| compound | space group | system | theory | median heat-carrier speed [km/s] |
|---|---|---|---|---|
| MgCo<sub>2</sub>S<sub>4</sub> | Fd-3m, cubic | at 300 K | ML-r2SCAN | 3.54 |
| ordered Mg<sub>0.5</sub>Zn<sub>0.5</sub>S | Cm, monoclinic | at 300 K | ML-r2SCAN | 2.94 |
| AgGa5Se8 | P-42m | at 300 K | ML-r2SCAN | 1.64 |
| Cr<sub>8</sub>Fe<sub>8</sub>P<sub>8</sub>S<sub>5</sub>O<sub>35</sub> | Pnma, orthorhombic | at 300 K | ML-r2SCAN+U | 3.08 |
| LiGaSnSe<sub>4</sub> | Imma, orthorhombic | at 300 K | ML-r2SCAN+rVV10 | 2.13 |
| Bi2OTeS | P4/nmm | at 300 K | ML-r2SCAN | 1.61 |
| La<sub>2</sub>GeSe<sub>4</sub> | Fd-3m, cubic | at 300 K | ML-r2SCAN+rVV10 | 1.45 |
| NaMnVPdO<sub>2</sub>F<sub>4</sub> | Cmcm, orthorhombic | at 300 K | ML-r2SCAN+U | 2.45 |
| Zn<sub>2</sub>SnAs<sub>2</sub>S<sub>6</sub> | P-3, trigonal | at 300 K | ML-r2SCAN+rVV10 | 2.01 |
| Y<sub>2</sub>TiO<sub>5</sub> | Pnma, orthorhombic | at 300 K | ML-r2SCAN | 3.60 |
| Na2CdAu4S4 | Ibam | at 300 K | ML-r2SCAN | 1.103 |
| VScSbO<sub>6</sub> | P-31c, trigonal | at 300 K | ML-r2SCAN | 3.80 |
| Ba<sub>2</sub>UAs<sub>3</sub> | C2/m, monoclinic | at 300 K | ML-r2SCAN+rVV10 | 1.80 |
| LiCo<sub>2</sub>VO<sub>6</sub> | Cmc2<sub>1</sub>, orthorhombic | at 300 K | ML-r2SCAN+U | 3.89 |
| TlCd<sub>8</sub>H<sub>7</sub>O<sub>7</sub>F<sub>10</sub> | R3m, rhombohedral | at 300 K | ML-r2SCAN | 1.95 |
| LiCrGe<sub>2</sub>O<sub>6</sub> | C2/c, monoclinic | at 300 K | ML-r2SCAN+U | 3.54 |
| MgSi<sub>4</sub>O<sub>9</sub> | C2, monoclinic | at 300 K | ML-r2SCAN | 3.34 |
| GdYb7Br16 | P2 | at 300 kelvin | ML-r2SCAN+rVV10 | 1.33 |
| Cu<sub>2</sub>CdSmAsSe<sub>3</sub> | Cm, monoclinic | at 300 K | ML-r2SCAN+rVV10 | 1.73 |
| CsNaCdS2 | I-4m2 | at 300 K | ML-r2SCAN+rVV10 | 1.69 |
| LaTi<sub>3</sub>O<sub>6</sub> | P2<sub>1</sub>/c, monoclinic | at 300 K | ML-r2SCAN+U | 3.10 |
| Sr<sub>3</sub>NaBiO<sub>6</sub> | Amm2, orthorhombic | at 300 K | ML-r2SCAN | 2.67 |
| BaCd2PbF10 | P-4 | at 300 K | ML-r2SCAN+U | 1.76 |
| Tl2SnSb2S6 | P-3 | at 300 K | ML-r2SCAN+rVV10 | 1.38 |
| Mg<sub>2</sub>ZnSb<sub>2</sub> | P3m1, trigonal | at 300 K | ML-r2SCAN | 1.90 |
| AlCuSnS<sub>4</sub> | Imma, orthorhombic | at 300 K | ML-r2SCAN | 3.10 |
| WNbSr2N5 | Cmc21 | at 300 kelvin | ML-r2SCAN | 2.47 |
| LiAgGa<sub>2</sub>S<sub>4</sub> | I-4, tetragonal | at 300 K | ML-r2SCAN+rVV10 | 2.04 |
| BaBi<sub>2</sub>In<sub>2</sub>O<sub>7</sub> | P4<sub>2</sub>/mnm, tetragonal | at 300 K | ML-r2SCAN | 1.95 |
| Ba2InSbO6 | Fm-3m | at 300 K | ML-r2SCAN | 2.94 |
| PbMoO<sub>3</sub> | P2<sub>1</sub>2<sub>1</sub>2<sub>1</sub>, orthorhombic | at 300 K | ML-r2SCAN | 1.90 |
| Ca<sub>3</sub>Zn<sub>3</sub>SiTe<sub>3</sub>Se<sub>6</sub> | P3<sub>2</sub>, trigonal | at 300 K | ML-r2SCAN | 1.66 |